Surrogate-model predictions:

SrSb2S4 (space group Fd-3m) by ML-r2SCAN -> orientation-averaged linear expansion coefficient α(300 K) 13.0 10⁻⁶/K
Zr3Sc4Cd3W2N14 (space group P1) by ML-r2SCAN, quasi-harmonic to first order -> r2SCAN-calculated average linear thermal expansivity at T = 300 K 6.3 10⁻⁶/K
SO2F2 (space group P2_1/c) by ML-r2SCAN+rVV10, quasi-harmonic to first order -> r2SCAN-calculated average linear thermal expansivity at T = 300 K 29.4 10⁻⁶/K
Zr2FeNi (space group Amm2) by ML-r2SCAN -> orientation-averaged linear expansion coefficient α(300 K) 9.0 10⁻⁶/K
Zr2Al4C5 (space group R-3m) by ML-r2SCAN -> orientation-averaged linear expansion coefficient α(300 K) 6.0 10⁻⁶/K
Ta2Ti3VRe6 (space group Cmmm) by ML-r2SCAN, quasi-harmonic to first order -> r2SCAN-calculated average linear thermal expansivity at T = 300 K 5.3 10⁻⁶/K
Y3Cd3C (space group Fd-3m) by ML-r2SCAN -> orientation-averaged linear expansion coefficient α(300 K) 12.4 10⁻⁶/K
Sr2HfO4 (space group I4/mmm) by ML-r2SCAN, quasi-harmonic to first order -> r2SCAN-calculated average linear thermal expansivity at T = 300 K 9.8 10⁻⁶/K
CoHf3S6 (space group P31m) by ML-r2SCAN+rVV10 -> orientation-averaged linear expansion coefficient α(300 K) 10.4 10⁻⁶/K
TiY3B8 (space group P6/mmm) by ML-r2SCAN, quasi-harmonic to first order -> r2SCAN-calculated average linear thermal expansivity at T = 300 K 6.5 10⁻⁶/K
Tm4UAs4Se2 (space group P-1) by ML-r2SCAN+rVV10, quasi-harmonic to first order -> r2SCAN-calculated average linear thermal expansivity at T = 300 K 9.3 10⁻⁶/K
La3BiN (space group P63/mmc) by ML-r2SCAN, quasi-harmonic to first order -> r2SCAN-calculated average linear thermal expansivity at T = 300 K 11.9 10⁻⁶/K
V2Cr3Ir (space group R-3m) by ML-r2SCAN, quasi-harmonic to first order -> r2SCAN-calculated average linear thermal expansivity at T = 300 K 7.5 10⁻⁶/K
Pb (space group R-3m) by ML-r2SCAN+rVV10 -> orientation-averaged linear expansion coefficient α(300 K) 18.8 10⁻⁶/K
BaCaAg2As2 (space group P3m1) by ML-r2SCAN -> orientation-averaged linear expansion coefficient α(300 K) 16.1 10⁻⁶/K
BeZnCu3BS6 (space group P-4m2) by ML-r2SCAN+rVV10, quasi-harmonic to first order -> r2SCAN-calculated average linear thermal expansivity at T = 300 K 7.9 10⁻⁶/K
Si2Se3 (space group P2) by ML-r2SCAN+rVV10, quasi-harmonic to first order -> r2SCAN-calculated average linear thermal expansivity at T = 300 K 13.0 10⁻⁶/K
SiB6CP6 (space group R3m) by ML-r2SCAN+rVV10, quasi-harmonic to first order -> r2SCAN-calculated average linear thermal expansivity at T = 300 K 3.1 10⁻⁶/K
Sm3CuGeS7 (space group P63) by ML-r2SCAN -> orientation-averaged linear expansion coefficient α(300 K) 11.1 10⁻⁶/K
Hf2MgWAl3 (space group P6mm) by ML-r2SCAN, quasi-harmonic to first order -> r2SCAN-calculated average linear thermal expansivity at T = 300 K 8.4 10⁻⁶/K
V4In8Ni2Ge4PdPt2 (space group R-3m) by ML-r2SCAN, quasi-harmonic to first order -> r2SCAN-calculated average linear thermal expansivity at T = 300 K 11.4 10⁻⁶/K
Ca2Mn3O8 (space group C2/m) by ML-r2SCAN+U -> orientation-averaged linear expansion coefficient α(300 K) 6.5 10⁻⁶/K
CuIn2AsSe2 (space group I-4m2) by ML-r2SCAN+rVV10, quasi-harmonic to first order -> r2SCAN-calculated average linear thermal expansivity at T = 300 K 7.1 10⁻⁶/K
Ca2As (space group Pm) by ML-r2SCAN+rVV10 -> orientation-averaged linear expansion coefficient α(300 K) 15.4 10⁻⁶/K
Sr3Y6V2Se4O12 (space group P63) by ML-r2SCAN -> orientation-averaged linear expansion coefficient α(300 K) 11.1 10⁻⁶/K
LiZn2AlS4 (space group I-42m) by ML-r2SCAN, quasi-harmonic to first order -> r2SCAN-calculated average linear thermal expansivity at T = 300 K 7.7 10⁻⁶/K
SiSnSb6Se12 (space group P2_1/m) by ML-r2SCAN -> orientation-averaged linear expansion coefficient α(300 K) 16.6 10⁻⁶/K
Ca2Hf7O16 (space group F222) by ML-r2SCAN, quasi-harmonic to first order -> r2SCAN-calculated average linear thermal expansivity at T = 300 K 7.4 10⁻⁶/K
BeZrO3 (space group Pnma) by ML-r2SCAN -> orientation-averaged linear expansion coefficient α(300 K) 6.4 10⁻⁶/K
CuInMo2O8 (space group C2/c) by ML-r2SCAN, quasi-harmonic to first order -> r2SCAN-calculated average linear thermal expansivity at T = 300 K 8.7 10⁻⁶/K
VSnNO6 (space group P2_13) by ML-r2SCAN, quasi-harmonic to first order -> r2SCAN-calculated average linear thermal expansivity at T = 300 K 11.3 10⁻⁶/K
ZnGaPS (space group Pmm2) by ML-r2SCAN+rVV10, quasi-harmonic to first order -> r2SCAN-calculated average linear thermal expansivity at T = 300 K 6.4 10⁻⁶/K